## (2-11) triclinic C8H20Cl2N2O3Pt surface [P-1, No. 2]
ML-r2SCAN+rVV10 results
ionization energy: 5.43 eV

## GeO(SO3) [P21/c], (112) surface
ML-r2SCAN+rVV10 results
ionization energy: 7.69 eV

## (10-1) monoclinic YBiO3 surface [C2/m, No. 12]
ML-r²SCAN results
ionization energy: 5.04 eV

## (101) orthorhombic BeGaY2CN5 surface [C222_1, No. 20]
ML-r²SCAN results
ionization energy: 4.62 eV

## (331) cubic NaLi3TiS4 surface [P-43m, No. 215]
ML-r²SCAN results
ionization energy: 5.37 eV

## (10-1) monoclinic BaTiO3 surface [C2/c, No. 15]
ML-r²SCAN results
ionization energy: 6.27 eV

## (0001) rhombohedral Sm6OsO12 surface [R-3, No. 148]
ML-r²SCAN results
remark: 4f levels left out
ionization energy: 4.74 eV

## CsCuSiS3 [C2/m], (20-1) surface
ML-r²SCAN results
ionization energy: 4.07 eV